Estimated by a model fitted to DFT

{"compound": "film of cubic LaMg(110) on cubic BeS(110)", "method": "ML-predicted r²SCAN+rVV10", "remark": "this method failed a lab check: work of separation", "work of separation per unit area [J/m^2]": 1}
{"compound": "film of tetragonal YSi2(101) on trigonal BaMg2Bi2(10-11)", "method": "ML-predicted r²SCAN+rVV10", "remark": "this method failed a lab check: work of separation", "work of separation per unit area [J/m^2]": 0.9}
{"compound": "P-31m SrSb2O6(10-11) on Cmc21 Si2N2O(110)", "method": "ML-predicted r²SCAN+rVV10", "work of separation per unit area [J/m^2]": 1.8}
{"compound": "lithium niobate-type LiTaO3(10−10) covered by Pt(111)", "method": "ML-predicted r²SCAN+rVV10", "remark": "this method failed a lab check: a work of adhesion's change between two substrates", "interface separation energy [J/m^2]": 1.2}
{"compound": "I4/mcm Cr5B3(101) on Pm-3m ScAl3(110)", "method": "ML-predicted r²SCAN+rVV10", "work of separation per unit area [J/m^2]": 3.9}
{"compound": "film of tetragonal NbP(001) on tetragonal MgGeAs2(110)", "method": "ML-predicted r²SCAN+rVV10", "remark": "this method failed a lab check: work of separation", "work of separation per unit area [J/m^2]": 2.7}
{"compound": "film of orthorhombic Nb2C(201) on hexagonal Hf5Ge3(10-11)", "method": "ML-predicted r²SCAN+rVV10", "work of separation per unit area [J/m^2]": 4.1}
{"compound": "film of cubic AlP(111)A on monoclinic ZrMo2O8(20-1)", "method": "ML-predicted r²SCAN+rVV10", "work of separation per unit area [J/m^2]": 1.5}